Estimates, from a fitted model

Columns: ML-estimated band gap E_g [electron-volts]; ML-estimated shear modulus μ [GPa]
Li2SiSeO6, 5.5 58
Zr0.9Gd0.1O1.9174, 5.0 84
Sn2In6Se13, 1.5 14.0
AlAs0.44P0.56, 2.2 46.6
Eu1.83Ta13.5Sb1.5O32, 2.0 59
Cu0.6287Ag0.0064Ga0.62Sn0.375Se2, 1.2 22.9
BiRbP2S6, 2.3 11.8
Nd2MgIrO6, 0.79 65
CuGa0.05In0.95Br2, 1.9 11.5
RbSnKS3, 2.8 8.6
Hf0.3Zr0.7O2, 5.1 98
CoLaS3, 0.58 37.2
PbCdCu2S4, 1.1 21.8
CeCs3P2O8, 3.7 24.8
R-3m Co0.98Pd0.02Cl2, 3.8 11.9
Cr2Li2SiS6, 1.8 30.5
Gd2WSe3O12, 4.0 31.5
Cmcm CaGdAg0.92Cu0.08Te3, 1.4 20.1
Bi1.67Sb0.33Te3, 0.15 19.2
Cs4.8Na0.2GaSe4, 2.7 6.6
ZnMg3Sr3Te7, 2.3 20.4
Sr2IrSnO6, 1.0 49.8
Sr3Er2P4S15.2Ce0.8, 2.6 21.0
CuSn0.92Ti0.08IrS4, 0.9 38.9